| Formula | Space group | System | Theory | Remark | Result |
|---|---|---|---|---|---|
| zirconium | P63/mmc | isolated Ga impurity | ML-r2SCAN meta-GGA | - | enthalpy of solution from the pure element -0.88 eV |
| melt-quenched amorphous B0.78Ca0.22O1.39 | - | - | ML-r²SCAN with HSE06's shift | a learned potential made the glass; this method failed a lab check | predicted Tauc gap 7.09 eV |
| CoInGa2B4S12 | R-3 | - | ML-HSE06 hybrid DFT | - | predicted bandgap energy 1.73 eV |
| copper uranate | P21/c | - | ML-r2SCAN meta-GGA | - | hole mass 3.8 m0 |
| melt-quenched amorphous SiScLaOxNy (Si:Sc:La = 54:38:8, O:N = 63:37) | - | - | ML-r2SCAN meta-GGA | a learned potential made the glass | formation energy -2.54 eV per atom |
| K2AgP | Cmcm | (001) surface | ML-r2SCAN meta-GGA | - | ionization potential (IP) 2.38 eV |
| Ga(OH)2Cl·2H2O | C2/c | - | ML-r²SCAN+rVV10 | - | hole mass 12.7 m0 |
| melt-quenched amorphous SiZrBaOxNy (Si:Zr:Ba = 61:26:13, O:N = 34:66) | - | - | ML-r²SCAN+rVV10 | a learned potential made the glass | mass density 4.09 g/cc |
| CdCr2O7 | C2 | - | ML-r²SCAN+rVV10 | - | compression modulus 31.5 GPa |
| Ti2YSrO6 | Pmn21 | (010) slab | ML-r2SCAN meta-GGA | - | vacuum work function 2.76 eV |
| Gd2GeWO8 | I-4 | (100) slab, from the bulk band edges | ML-HSE06 hybrid DFT | - | ionization potential (IP) 8.31 eV |
| Sr8As5Cl | I-4 | - | ML-r²SCAN+rVV10 | - | static relative permittivity 18.3 |
| Ru3Si | P63/mmc | (10-10) slab | ML-r2SCAN meta-GGA | - | adsorption energy E_ads of H at the r2SCAN level -0.60 eV |
| amorphous Ge21Ga70Se9 | - | - | an ML model of a learned potential | - | mass density 4.79 g/cc |
| a-Fe0.57Zr0.2Ni0.18Al0.05 | - | - | ML-r2SCAN meta-GGA | a learned potential made the glass | formation energy -0.04 eV per atom |
| Ni3Y/HfO2 stack | - | - | ML-r2SCAN meta-GGA | a learned potential made the glass; this method failed a lab check | eWF 3.66 eV |
| KNbO3/K0.5Ag0.5Ta0.5Sb0.5O3 heterostructure, (001) orientation, at the in-plane lattice constant of LSAT | - | - | an ML model of a dielectric-dependent hybrid + SOC | this method failed a lab check | Ec(second layer) - Ec(first layer) 1.79 eV |
| RuAl(110) on LaGaO3(120) (orthorhombic perovskite structure) | - | - | ML-r²SCAN+rVV10 with HSE06 band edges | - | n-type barrier height 2.30 eV |
| AgSc3S | Pnma | - | ML-r2SCAN meta-GGA | - | ρ(300 K) 96 μΩ·cm |
| CoY2MgSr | Cmc21 | - | ML-r2SCAN meta-GGA | - | predicted bandgap energy 0.00 eV |
| Pd2Ni2ScY | P63/mmc | - | ML-r2SCAN meta-GGA | - | ΔEf -0.62 eV per atom |
| hexagonal CdSe (10-10) on top of tetragonal Ba2CaWO6 (001) | - | - | ML-r²SCAN+rVV10 with HSE06 band edges | - | Ev(film) - Ev(substrate) 1.70 eV |
| gallium nitride | P63mc | Mn incorporated on the Ga sublattice | ML-r²SCAN with HSE06 band edges | further charges may be stable | transition level ε(+1/0) measured from the VBM 1.29 eV |
| Rh2NiCaO5 | Cmcm | - | ML-r²SCAN+U | - | modulus of rigidity (G) 71 GPa |